Estimated by a model fitted to DFT

Compound  Symmetry  Case  Theory  Result
α-Al2O3  R-3c  vacancy of Al next to interstitial Cu  estimated HSE06 hybrid DFT  binding energy E<sub>b</sub> for V<sub>Al</sub> (q = -3) + Cu<sub>i</sub> (q = +1) → (V<sub>Al</sub>–Cu<sub>i</sub>) (q = -2) (positive = bound) 2.81 eV
monoclinic HfO<sub>2</sub>  P2<sub>1</sub>/c, no. 14  Br<sub>O</sub>–Si<sub>Hf</sub> center  estimated HSE06 hybrid DFT  binding energy E<sub>b</sub> for E<sub>F</sub> at midgap (positive = bound) 1.6 eV